# ML estimates for known or invented materials

Calculations on Sr2IrSbN (space group P4/mmm) with ML-r2SCAN yield an elastic constant (C44) of 26 GPa.

With ML-r2SCAN+rVV10 with HSE06 band edges, we obtain for the NbRu (101)/Ag2BaS2 (10-11) interface (remark: this method failed a lab check) a hole barrier of 2.0 eV.

With ML-r2SCAN shifted to the HSE06 gap, we obtain for FrRb2TiOF5 (space group P3) an estimated onset above band gap of 0.04 eV.

With ML-r2SCAN, we obtain for GdMnAsO (space group Cm, No. 8) a hole density of states mass of 2.3 m_e.

Calculations on Sc5CSe5 (space group Cm, No. 8) with ML-r2SCAN yield a states at Fermi level of 0.29 per eV per atom.

Calculations on SrLi2GeSe2S2 (space group C2, No. 5) with ML-r2SCAN yield a largest longitudinal d of 8 pC/N.

Calculations on MnPt3 on a CdZnTe2 (110) substrate with ML-r2SCAN with HSE06 band edges (remark: this method failed a lab check) yield a hole barrier of 0.9 eV.

With ML-r2SCAN+rVV10, we obtain for SrGe2As2 (space group P42mc, No. 105) a widest phonon gap of 15 cm-1.

Calculations on Li2SrS2 (space group Pnma) with ML-r2SCAN yield a r2SCAN gap without the coupling of 3.5 eV.

Calculations on MnTi2SbO8 (space group Cmmm) with ML-r2SCAN+U yield a hole mass (along c) of 4 m_e.

Calculations on NiPtCuZn intermetallic (space group F-43m, No. 216) with ML-r2SCAN yield a daylight through a 10 nm film of 24 %.

Calculations on PdFe3(NaO3)4 (space group R32, No. 155) with ML-r2SCAN yield an electron mass (along c) of 6 m_e.

With ML-r2SCAN, we obtain for SrAu2Al3 intermetallic (space group Pmc21, No. 26) an interband ε2 (3 eV) of 15.

Calculations on NdTh8Sc3GaAg2 (space group P4/mmm, No. 123) with ML-r2SCAN yield an interband ε2 (5 eV) of 5.6.

With ML-r2SCAN, we obtain for La2Pt3Al intermetallic (space group Pmm2, No. 25) an elastic constant (C11) of 129 GPa.

With ML-r2SCAN+rVV10 shifted to the HSE06 gap, we obtain for Ni9Ge4SeS18 (space group P-1, No. 2) an onset of direct absorption at 10 per μm of 1.8 eV.

With ML-r2SCAN+rVV10, we obtain for a ScAg (110) (Pm-3m)/ErMg (100) stack a contact potential of 0.6 eV.

With ML-r2SCAN+rVV10, we obtain for a Pt (111)/β-W (110) stack a shortest distance across of 2.6 Å.

Calculations on Ra2PdO2F2 (space group P4/mmm) with ML-r2SCAN yield an elastic constant (C12) of 73 GPa.

Calculations on ScMo2Pd9 (space group R-3m) with ML-r2SCAN yield a spin polarisation of current of 2 %.

With ML-r2SCAN, we obtain for Ba7Ag2Au2 intermetallic (space group Imm2, No. 44) a transverse sound speed of 1.14 km/s.

With ML-r2SCAN, we obtain for the yttrium rhodium antimonide YRh2Sb (space group P21/m, No. 11) a lowest plasmon of 15 eV.

With ML-r2SCAN+rVV10, we obtain for a Na2O (111)/B6O (0001) stack an interface dipole of -1.9 eV.

Calculations on the calcium vanadium sulfide CaVS2 (space group R-3m, No. 166) with ML-r2SCAN yield a largest spin moment within a sphere of 2.4 μB.